{"formula": "Si3GeS4", "sg": "P-43n", "xc": "ML-DFT-r2SCAN", "hydrostatic bulk modulus [GPa]": 30}